Note: every value here is a machine-learned estimate of the named method's result; none was calculated or measured. Some random noise has been added.

What does ML-estimated r2SCAN+rVV10 give for the relaxed work of separation of spinel-type ZnGa2O4(001) coated with Ir(111), with 5.8 atoms of C per square nanometre at the boundary (remark: this method failed a lab check: a work of adhesion's change between two substrates)? 1.2 J/m².
What does ML-estimated r2SCAN give for the segregation energy (negative when the best interface site is more stable than a site inside the semiconductor) of one S atom in an interstitial position at the interface between amorphous Ga2O3 and Si(001) (remark: an idealized interface; a learned potential made the glass)? about -2.5 eV.
Within ML-estimated HSE06, the neutral complex binding energy for a single Cr atom replacing Ge in the first coordination shell of substitutional Cr on the Ge site in germanium comes to 2.21 eV.
Density functional theory with ML-estimated r2SCAN puts the segregation energy per dopant atom for an extra vanadium atom between lattice sites at the junction of TaRh3 and Si(110) (remark: an idealized interface) at -2.0 eV.
Entry for interstitial Co with the As-on-Zn substitution as its nearest neighbour in zinc-blende ZnSe (remark: all defects neutral): ML-estimated HSE06 pair binding energy = about 2.3 eV.
Going by ML-estimated r2SCAN, the separation energy per unit area (after relaxation, impurity kept on the side that minimizes the energy) for the Na(110)/Sn-ended Zr2SnC(0001) (211 MAX structure) stack with 5.6e14 atoms/cm² of O between the layers (remark: not checked against measurements) should be 0.76 J/m².
The binding energy (neutral pair relative to its separate neutral parts, positive if bound) that ML-estimated HSE06 assigns to O occupying one S site paired with Te at a site normally held by S at nearest-neighbour distance in bulk 2H-MoS2 is about 0.5 eV.
ML-estimated HSE06 binding energy of the added interstitial for Fe at an interstitial site bound to the As3V cluster in germanium (remark: all defects neutral): 3.1 eV.
Using ML-estimated HSE06, we find that the trap binding energy (last interstitial only, all species neutral, positive if trapped) for the complex formed when a single Ti interstitial joins a monovacancy with three Al substituted in its first shell in Si is about 2.0 eV.
Turning to an extra Cl atom between lattice sites trapped by a complex of one vacancy and one Ge on adjoining lattice sites in Si (Fd-3m) (remark: all defects neutral), the ML-estimated HSE06 binding energy of the added interstitial amounts to 3.96 eV.
For an interface between CaGe and Ge(110) containing the Ga_Ge substitutional defect (remark: an idealized interface), the interfacial dopant segregation energy expected from ML-estimated r2SCAN is 0.2 eV.
At the ML-estimated HSE06 level, the binding energy for substitutional Hf on the Ti site as a nearest neighbour of Ag occupying one Ti site in TiO2 (I41/amd) (remark: all defects neutral) is 0.2 eV.
If ML-estimated HSE06 is used for a pair of adjacent defects in Ga2O3 (C2/m) comprising one N atom in an interstitial position and As on the O sublattice, the resulting pair stabilization energy (energy saved by combining two neutral defects into a neutral complex) is 1.5 eV.
Next is interstitial Hf held at a monovacancy with three Bi substituted in its first shell in Ge, where ML-estimated HSE06 puts the incremental binding energy (separate cluster and interstitial minus the combined complex, all neutral) at about 1.30 eV.
With the ML-estimated r2SCAN functional, the interface segregation energy (lowest-energy interface site minus semiconductor bulk site) for an interstitial F atom located at the SiGe(110)/Al boundary (remark: an idealized interface) works out to -1.84 eV.
The entry for Te on a host lattice site and substitutional Nb on neighbouring sites in Ge records the ML-estimated HSE06 pairing energy (isolated neutral defects minus neutral pair, positive if bound) as 1.3 eV.
